## amorphous Sb63Se22S9Te6
ML-r²SCAN+rVV10 results
remark: a learned potential made the glass
formation energy: -0.03 eV/atom

## amorphous silicon boron calcium hafnium oxide (B/(Si+B+Ca+Hf) = 0.27, Ca/(Si+B+Ca+Hf) = 0.14, Hf/(Si+B+Ca+Hf) = 0.06)
ML-r²SCAN+rVV10 results
remark: a learned potential made the glass
formation energy: -2.97 eV/atom

## amorphous Ta67Co16Zr10Ga7
ML-r2SCAN meta-GGA results
remark: a learned potential made the glass
formation energy: 0.06 eV/atom

## a-Te-Sb-Se (36 at.% Sb and 12 at.% Se, balance Te)
ML-r²SCAN+rVV10 results
remark: a learned potential made the glass
formation energy: -0.02 eV/atom

## amorphous Ti58Sr25Al17 oxide
ML-r²SCAN+rVV10 results
remark: a learned potential made the glass
formation energy: -3.35 eV/atom

## a-In-S-Si-Te (18 at.% S, 11 at.% Si and 11 at.% Te, balance In)
ML-r²SCAN+rVV10 results
remark: a learned potential made the glass
formation energy: -0.20 eV/atom

## amorphous Y-Sr alloy (34 at.% Sr, balance Y)
ML-r2SCAN meta-GGA results
remark: a learned potential made the glass
formation energy: 0.10 eV/atom

## amorphous aluminum magnesium boron titanium oxide (Mg/(Al+Mg+B+Ti) = 0.22, B/(Al+Mg+B+Ti) = 0.18, Ti/(Al+Mg+B+Ti) = 0.06)
ML-r²SCAN+rVV10 results
remark: a learned potential made the glass
formation energy: -3.04 eV/atom